Machine-learning estimates, not calculations

According to surrogate r2SCAN+rVV10, P4/mmm NbRu(110) on P63mc InN(10-10) (remark: this method failed a lab check: work of separation) has a work of separation per unit area of 3.48 J/m^2.

At the surrogate r2SCAN+rVV10 level, hexagonal Zr (10-10) on top of cubic Laves phase PrMg2 (100) shows a work of separation per unit area of 2.35 J/m^2.

According to surrogate r2SCAN+rVV10, tetragonal Co2B (110) on top of cubic YH2 (111) has a work of separation per unit area of 2.83 J/m^2.

At the surrogate r2SCAN+rVV10 level, Fd-3m LaRh2(110) on P6/mmm ScB2(10-11) shows a work of separation per unit area of 3.46 J/m^2.

According to surrogate r2SCAN+rVV10, hexagonal Ru (10-10) on top of L12-ordered CuAu3 (100) has a work of separation per unit area of 3.93 J/m^2.

According to surrogate r2SCAN+rVV10, hexagonal Hf (0001) on top of orthorhombic Si2N2O (110) (remark: this method failed a lab check: work of separation) has a work of separation per unit area of 2.77 J/m^2.

According to surrogate r2SCAN+rVV10, cubic V3Sb (111) on top of scheelite HfGeO4 (112) (remark: this method failed a lab check: work of separation) has a work of separation per unit area of 2.98 J/m^2.

According to surrogate r2SCAN+rVV10, P42/nmc Nb4O5(101) on I41md TaAs(001) has a work of separation per unit area of 3.1 J/m^2.